At the ML-r²SCAN level, Ca3YPd4 (No. 229) shows a longitudinal acoustic velocity of 4.12 km s⁻¹.
According to ML-r2SCAN+rVV10, CsAlSi2As4 (No. 3) has a longitudinal acoustic velocity of 4.11 km s⁻¹.
At the ML-r²SCAN level, Hf3Ti3Al2Ir2Pt6 (No. 123) shows a longitudinal acoustic velocity of 4.66 km s⁻¹.
According to ML-r2SCAN+rVV10, Mn6H18Y2O6S2Zn (No. 15) has a longitudinal acoustic velocity of 5.45 km s⁻¹.
According to ML-r²SCAN, BaAlSiH (No. 156) has a longitudinal acoustic velocity of 5.32 km s⁻¹.
At the ML-r2SCAN+rVV10 level, C8H12Cl6N4O6S2Ni (No. 2) shows a longitudinal acoustic velocity of 3.74 km s⁻¹.
At the ML-r2SCAN+rVV10 level, PdTeCl (No. 131) shows a longitudinal acoustic velocity of 3.39 km s⁻¹.
At the ML-r²SCAN level, V8Sc2Co (C2/m) shows a longitudinal acoustic velocity of 5.79 km s⁻¹.
At the ML-r2SCAN+U level, CrSnO4 (No. 13) shows a longitudinal acoustic velocity of 7.55 km s⁻¹.
At the ML-r²SCAN level, ZrVNb4 (C2/m) shows a longitudinal acoustic velocity of 4.72 km s⁻¹.
According to ML-r2SCAN+rVV10, Fr5H2SeO3F5 (No. 5) has a longitudinal acoustic velocity of 2.52 km s⁻¹.
According to ML-r2SCAN+rVV10, Ba6MgCd2As6 (No. 4) has a longitudinal acoustic velocity of 3.59 km s⁻¹.
According to ML-r²SCAN, Mg3Si4S8 (No. 12) has a longitudinal acoustic velocity of 6.14 km s⁻¹.
According to ML-r2SCAN+U, BaCaTeO(NbO4)2 (No. 14) has a longitudinal acoustic velocity of 4.85 km s⁻¹.
According to ML-r²SCAN, HfZrIn (No. 107) has a longitudinal acoustic velocity of 4.14 km s⁻¹.
At the ML-r²SCAN level, SmCo2B2 (I4/mmm) shows a longitudinal acoustic velocity of 6.13 km s⁻¹.
According to ML-r²SCAN, Sc2PdCu4Ti3 (No. 115) has a longitudinal acoustic velocity of 5.29 km s⁻¹.
According to ML-r²SCAN, Sc2YPdGa4 (No. 119) has a longitudinal acoustic velocity of 5.05 km s⁻¹.
According to ML-r²SCAN, Y3V3Cu2Ag (No. 189) has a longitudinal acoustic velocity of 4.43 km s⁻¹.
According to ML-r²SCAN, La5InAl4 (No. 123) has a longitudinal acoustic velocity of 4.08 km s⁻¹.
According to ML-r²SCAN, MgPd6Bi (No. 123) has a longitudinal acoustic velocity of 4.23 km s⁻¹.
At the ML-r²SCAN level, LiScSiO4 (I-4) shows a longitudinal acoustic velocity of 6.77 km s⁻¹.
According to ML-r²SCAN, EuCoSiH (P3m1) has a longitudinal acoustic velocity of 4.53 km s⁻¹.
At the ML-r2SCAN+U+rVV10 level, FeGe2O6 (No. 15) shows a longitudinal acoustic velocity of 4.93 km s⁻¹.
According to ML-r2SCAN+U, MnV2F6 (No. 136) has a longitudinal acoustic velocity of 6.07 km s⁻¹.
According to ML-r2SCAN+rVV10, CuMnInO3 (Cm) has a longitudinal acoustic velocity of 5.13 km s⁻¹.
At the ML-r²SCAN level, Sr2MgRuO6 (P3m1) shows a longitudinal acoustic velocity of 6.42 km s⁻¹.
According to ML-r²SCAN, NdPt3Ga2 (No. 191) has a longitudinal acoustic velocity of 4.45 km s⁻¹.
At the ML-r2SCAN+rVV10 level, BaInYTe3O (No. 1) shows a longitudinal acoustic velocity of 3.28 km s⁻¹.
According to ML-r²SCAN, La2PdAu (No. 2) has a longitudinal acoustic velocity of 3.08 km s⁻¹.
According to ML-r²SCAN, TiMnCo6NiW2 (Cmmm) has a longitudinal acoustic velocity of 5.76 km s⁻¹.
At the ML-r²SCAN level, Nb3Cu2IrPb2 (No. 2) shows a longitudinal acoustic velocity of 3.83 km s⁻¹.